rhombohedral Pb4GeO6 (#167) by ML-r2SCAN -> vibrational free energy at 600 K -123 meV/atom
RbKPdTeO5 (C2/m) by ML-r2SCAN -> vibrational free energy at 600 K -82 meV/atom
La3MnGaS7 (P63) by ML-r2SCAN+rVV10 -> vibrational free energy at 600 K -144 meV/atom
Ca3SnBi (Pm-3m) by ML-r2SCAN -> vibrational free energy at 600 K -221 meV/atom
rhombohedral In2Te2Se (#160) by ML-r2SCAN+rVV10 -> vibrational free energy at 600 K -236 meV/atom
HgCd2BeTe4 (Pmm2) by ML-r2SCAN+rVV10 -> vibrational free energy at 600 K -219 meV/atom
tetragonal Hf2NiRuSb2 (#122) by ML-r2SCAN+rVV10 -> vibrational free energy at 600 K -157 meV/atom
monoclinic Ga2InN3 (#11) by ML-r2SCAN -> vibrational free energy at 600 K -39 meV/atom
rhombohedral FeAg (#166) by ML-r2SCAN -> vibrational free energy at 600 K -178 meV/atom
triclinic BaCo(SO4)2 (#2) by ML-r2SCAN+U -> vibrational free energy at 600 K -28 meV/atom
hexagonal Sr3Ta6WO7 (#187) by ML-r2SCAN -> vibrational free energy at 600 K -95 meV/atom
trigonal CdPdCl6 (#163) by ML-r2SCAN+rVV10 -> vibrational free energy at 600 K -157 meV/atom
rhombohedral NaAl3 (#166) by ML-r2SCAN -> vibrational free energy at 600 K -131 meV/atom
monoclinic K2SnP2PbS8 (#8) by ML-r2SCAN+rVV10 -> vibrational free energy at 600 K -151 meV/atom
monoclinic VPtWO6 (#15) by ML-r2SCAN -> vibrational free energy at 600 K -33 meV/atom
rhombohedral Sr3GaScO6 (#167) by ML-r2SCAN -> vibrational free energy at 600 K -73 meV/atom